Si31P2Se31S32 (space group No. 1) | ML-HSE06 hybrid DFT | optical anisotropy Δn: 0.177